Compound, Functional, Remark, Static relative permittivity
amorphous Ge26Te22Se52 (at.%), ML-r2SCAN, a learned potential made the glass, 11.2